Estimates for ideal, clean interfaces

crystal	theory	remark	work of separation W_sep [J/m2]
antiperovskite Ti3InN (110)/pyrite-type CuS2 (110) junction	estimated r²SCAN+rVV10	-	4.94
orthorhombic Mo2C (010)/tetragonal MoSi2 (001) junction	estimated r²SCAN+rVV10	-	4.14
tetragonal V3B2 (201)/hexagonal WC (10-10) junction	estimated r²SCAN+rVV10	-	5.58
orthorhombic Hf3AlN (001)/L12 ScRh3 (100) junction	estimated r²SCAN+rVV10	-	5.58
B2 VTc (111)/cubic Ar (100) junction	estimated r²SCAN+rVV10	this method failed a lab check: work of separation	0.21
SrO (110) covered by Al (001)	estimated r²SCAN+rVV10	this method failed a lab check: a work of adhesion's change between two substrates	1.6
orthorhombic Sr2Si (010)/tetragonal LaCuOSe (101) junction	estimated r²SCAN+rVV10	-	1.31
β′-NbRu (101)/tetragonal BaNb4O6 (100) junction	estimated r²SCAN+rVV10	-	3.65
cubic SrF2 (110)/M-LiTa3O8 (110) junction	estimated r²SCAN+rVV10	-	0.31
R-3m KPrO2(10-14) on R-3m B6O(01-12)	estimated r²SCAN+rVV10	-	1.43
hexagonal WB2 (0001)/zinc-blende BeTe (111)A junction	estimated r²SCAN+rVV10	this method failed a lab check: work of separation	2.37
Cu(111) on B-ended Ta2B(001) (CuAl2 structure)	estimated r²SCAN+rVV10	this method has passed no lab check, and failed one on pairs that react	3.68